Machine-learning estimates, not calculations

## Pm-3m TmIn3(110) on Fm-3m CaF2(110)
ML-estimated r2SCAN+rVV10 results
remark: this method failed a lab check: work of separation
separation work: 0.8 J/m^2

## cubic Si (111) deposited on cubic PbSe (111)
ML-estimated r2SCAN+rVV10 results
separation work: 0.9 J/m^2

## rhombohedral CaUO4 (01-12) deposited on cubic MgS (100)
ML-estimated r2SCAN+rVV10 results
separation work: 0.6 J/m^2

## Pt (001) coating on α-cristobalite-structured SiO2 (001)
ML-estimated r2SCAN+rVV10 results
remark: this method failed a lab check: a work of adhesion's change between two substrates
ideal work of separation (W_sep): 1.8 J/m^2

## Ca (001) coating on N-terminated Ti3AlN (001)
ML-estimated r2SCAN+rVV10 results
remark: this method has passed no lab check, and failed one on pairs that react
ideal work of separation (W_sep): 1.4 J/m^2

## cubic NiAl (110) deposited on anti-ThCr2Si2-type Gd2BiO2 (001)
ML-estimated r2SCAN+rVV10 results
separation work: 2.2 J/m^2

## inverse perovskite Ti3InN (100) deposited on cubic CoSi (100)
ML-estimated r2SCAN+rVV10 results
separation work: 4 J/m^2

## Fddd Sc2Se3(001) on Fd-3m La2Zr2O7(110)
ML-estimated r2SCAN+rVV10 results
separation work: 0.8 J/m^2

## I4/mcm W5Si3(110) on Fm-3m SrO(100)
ML-estimated r2SCAN+rVV10 results
remark: this method failed a lab check: work of separation
separation work: 1.1 J/m^2

## cubic Rb2S (111) deposited on cubic RbCl (110)
ML-estimated r2SCAN+rVV10 results
separation work: 0.2 J/m^2

## Fd-3m PrMg2(100) on Pm-3m Ti3AlN(100)
ML-estimated r2SCAN+rVV10 results
separation work: 2.1 J/m^2

## cubic LuRh2 (111) deposited on cubic YbHg (110)
ML-estimated r2SCAN+rVV10 results
separation work: 3 J/m^2

## cubic La (111) deposited on hexagonal TaS2 (0001)
ML-estimated r2SCAN+rVV10 results
separation work: 2.6 J/m^2

## Cr (110) coating on Ni2B (101)
ML-estimated r2SCAN+rVV10 results
remark: this method has passed no lab check, and failed one on pairs that react
ideal work of separation (W_sep): 4.6 J/m^2

## Al3Sc(111) on TaC(001) (rock salt structure)
ML-estimated r2SCAN+rVV10 results
remark: this method has passed no lab check, and failed one on pairs that react
ideal work of separation (W_sep): 1.9 J/m^2

## CuZn (110) coating on anatase-structured TiO2 (001)
ML-estimated r2SCAN+rVV10 results
remark: this method failed a lab check: a work of adhesion's change between two substrates
ideal work of separation (W_sep): 0.8 J/m^2

## orthorhombic Zr3AlN (021) deposited on hexagonal Ru (0001)
ML-estimated r2SCAN+rVV10 results
separation work: 4.8 J/m^2

## cubic FeRh (100) deposited on monoclinic ZrSe3 (001)
ML-estimated r2SCAN+rVV10 results
remark: this method failed a lab check: work of separation
separation work: 2.1 J/m^2

## cubic Laves phase MgCu2 (110) deposited on hexagonal NbAu2 (11-20)
ML-estimated r2SCAN+rVV10 results
separation work: 3.3 J/m^2

## rhombohedral Cs2O (0001) deposited on tetragonal RbN3 (112)
ML-estimated r2SCAN+rVV10 results
separation work: 0.2 J/m^2

## hexagonal Ho (10-10) deposited on cubic Ir (111)
ML-estimated r2SCAN+rVV10 results
separation work: 4.8 J/m^2

## La (001) coating on TaB (111)
ML-estimated r2SCAN+rVV10 results
remark: this method has passed no lab check, and failed one on pairs that react
ideal work of separation (W_sep): 3 J/m^2

## P63/mmc Ru(0001) on P63/mcm Sc5Si3(0001)
ML-estimated r2SCAN+rVV10 results
separation work: 3.9 J/m^2

## tetragonal V8N (100) deposited on B2 YbIn (110)
ML-estimated r2SCAN+rVV10 results
separation work: 3.1 J/m^2

## Pt (111) coating on Al-terminated Ti3AlC2 (0001)
ML-estimated r2SCAN+rVV10 results
remark: this method has passed no lab check, and failed one on pairs that react
ideal work of separation (W_sep): 4.9 J/m^2

## tetragonal NbP (103) deposited on tetragonal WB (001)
ML-estimated r2SCAN+rVV10 results
separation work: 2.7 J/m^2

## orthorhombic NbB (001) deposited on L12 TmIn3 (111)
ML-estimated r2SCAN+rVV10 results
separation work: 2.7 J/m^2

## Co (0001) coating on Hf-terminated SrHfO3 (101)
ML-estimated r2SCAN+rVV10 results
remark: this method failed a lab check: a work of adhesion's change between two substrates
ideal work of separation (W_sep): 1.7 J/m^2

## tetragonal NbRu (101) deposited on monoclinic TaAs2 (20-1)
ML-estimated r2SCAN+rVV10 results
separation work: 3.3 J/m^2

## tetragonal MgSiAs2 (110) deposited on orthorhombic Bi2GeO5 (110)
ML-estimated r2SCAN+rVV10 results
separation work: 1.7 J/m^2

## La (111) coating on GaPO4 (01−12)
ML-estimated r2SCAN+rVV10 results
remark: this method failed a lab check: a work of adhesion's change between two substrates
ideal work of separation (W_sep): 2.5 J/m^2

## orthorhombic ScGe2 (021) deposited on delafossite PtCoO2 (01-12)
ML-estimated r2SCAN+rVV10 results
separation work: 2.1 J/m^2